Rough figures, taken from calculations and perturbed at random

Formula & System & Functional & Remark & Binding energy of the +3 complex [eV] \\
\hline
monoclinic HfO2 & Ba-on-Hf substitution immediately neighbouring substitutional W on the Hf site & approximate HSE06 & the host may rearrange around Ba_Hf–W_Hf(+3); the host may rearrange around Ba_Hf(+1); a lower state of Ba_Hf(+1) may be missing & -0.33 \\